Estimates for ideal, clean interfaces

crystal & theory & remark & interface separation energy [J/m²] \\
\hline
ScAl$_{3}$(111) on NbAs(001) & ML-estimated r²SCAN+rVV10 & - & 3.65 \\
Ru$_{2}$B$_{3}$(10$\bar{1}$2) on MnPd(110) & ML-estimated r²SCAN+rVV10 & - & 3.69 \\
Nb$_{2}$GaC(0001) on hexagonal CdS(0001)B & ML-estimated r²SCAN+rVV10 & this method failed a lab check: work of separation & 3.42 \\
LuTaO$_{4}$(010) on hexagonal CdSe(11$\bar{2}$0) & ML-estimated r²SCAN+rVV10 & - & 0.6 \\
Ti$_{3}$AlC$_{2}$(0001) on cubic BN(110) & ML-estimated r²SCAN+rVV10 & this method failed a lab check: work of separation & 3.75 \\
Tb(0001) on Hf$_{2}$N$_{2}$S(01$\bar{1}$1) & ML-estimated r²SCAN+rVV10 & this method failed a lab check: work of separation & 2.49 \\
P63mc GaN(10-10) on C2/m GaTe(20-1) & ML-estimated r²SCAN+rVV10 & - & 0.32 \\
NbTe$_{4}$(100) on Pt$_{2}$Ge(10$\bar{1}$1) & ML-estimated r²SCAN+rVV10 & - & 1.43 \\
TbTe(100) on TcP$_{3}$(100) & ML-estimated r²SCAN+rVV10 & this method failed a lab check: work of separation & 1.39 \\
Hf$_{5}$Al$_{3}$N(10$\bar{1}$0) on Rb$_{2}$S(110) & ML-estimated r²SCAN+rVV10 & this method failed a lab check: work of separation & 0.93 \\
ThSe(100) on PtCoO$_{2}$(0001) & ML-estimated r²SCAN+rVV10 & - & 4.83 \\
Pd$_{3}$Sn(110) on PbZrO$_{3}$(001) & ML-estimated r²SCAN+rVV10 & this method failed a lab check: work of separation & 1.51 \\